Within ML-r2SCAN, Mg in Ni at 750 K is found to have a grain-boundary segregation free energy ΔG_seg of -0.6 eV. Ir in Mo at 500 K was studied in ML-r2SCAN, where its grain-boundary segregation free energy ΔG_seg equals -1.3 eV. the N impurity in Ir at T = 900 K was studied in ML-r2SCAN, where its grain-boundary segregation free energy ΔG_seg equals -1.1 eV. Within ML-r2SCAN, the Hg impurity in Pd at T = 400 K is found to have a grain-boundary segregation free energy ΔG_seg of -0.3 eV.